Estimates from a network trained on simulations for materials that may not exist

Hg3Te2Se in C2 was studied in ML-DFT-r2SCAN (remark: without LO-TO splitting), where its highest phonon wavenumber at q = 0 (without LO–TO splitting) equals 190 1/cm.

Within ML-DFT-r2SCAN, K7 O24 S6 Sb1 in No. 148 (remark: without LO-TO splitting) is found to have a highest phonon wavenumber at q = 0 (without LO–TO splitting) of 1274 1/cm.

Within ML-DFT-r2SCAN, Na2Cr3Hf4Si3O24 in P1 (remark: without LO-TO splitting) is found to have a highest phonon wavenumber at q = 0 (without LO–TO splitting) of 1116 1/cm.

In1 N3 Y4 in No. 194 was studied in ML-DFT-r2SCAN (remark: without LO-TO splitting), where its highest phonon wavenumber at q = 0 (without LO–TO splitting) equals 498 1/cm.